Estimates, from a fitted model

# ML-estimated polycrystalline bulk modulus [GPa]; ML-estimated enthalpy of formation [eV per atom]; ML-estimated highest phonon frequency [cm^-1]; ML-estimated Debye θ [K]; ML-estimated melting point [K]
Cr$_{23}$O$_{6}$ is 170 -0.58 474 502 1764
HIn is 24.1 0.16 1442 192 416
NiPt2 is 247 -0.07 230 297 1753
Ti$_{0.94}$Hf$_{0.06}$ is 104 -0.03 237 367 1782
AlSi$_{2}$Ti$_{3}$ is 135 -0.73 457 615 2051
Ca$_{2}$Cr$_{6}$O$_{14}$Se is 128 -2.34 827 500 1971
Na$_{0.22}$Ti$_{0.78}$O$_{2}$ is 128 -3.01 915 550 1544
EuFe$_{4}$RbSb$_{4}$ is 41.5 -0.34 272 208 1280
CsF$_{4}$La is 44.0 -3.98 363 247 1226
Eu2Y6Ti7NiO27 is 192 -3.54 793 557 2095
Mn$_{50}$O$_{2}$ is 132 -0.14 352 424 1521
GaNaSe$_{2}$ is 30.9 -1.02 262 207 1042
Ag$_{2}$Al$_{3}$ is 92 -0.05 292 316 907
Cr2TeO4 (Fd-3m) is 122 -1.88 702 400 1741
Tb$_{0.24}$Y$_{0.76}$VO$_{4}$ is 130 -3.19 895 454 2002
Ca5Hg2O7 is 105 -2.53 511 373 1903
CaF$_{4}$Sr is 73 -4.24 352 420 1548
AlH$_{8}$K$_{2}$Nd is 28.4 -0.40 1542 369 893
Ba2OF2 is 60 -3.65 283 262 1647
TaAg3O4 is 93 -1.40 745 195 1237
Br$_{2}$In$_{18}$Ru$_{3}$ is 54 -0.24 210 184 787
DyMg12 is 38.4 -0.03 288 364 914
Ir$_{3.97}$Co$_{0.03}$B$_{5}$ is 295 -0.20 734 347 1766
SiO(IO3)2 (Cmc21) is 38.9 -1.03 978 312 727
CeCo₄Si₁₂ is 143 -0.44 469 586 1593
Nb$_{0.11}$Ta$_{0.89}$ is 195 -0.04 188 251 3080
EuO$_{3}$Sm is 143 -3.64 561 380 2468
CaF$_{3}$Na is 57 -3.72 416 465 1274
Br$_{50}$N$_{2}$ is 9.1 0.05 603 108 284
Ba$_{3}$Sn$_{4}$Zn$_{5}$ is 41.9 -0.48 175 240 1094
MgZn$_{1.84}$Cu$_{0.16}$V$_{3}$O$_{8}$ is 158 -2.46 747 530 1824
Zr0.1Hf0.9S1.96 is 38.6 -1.78 340 234 1721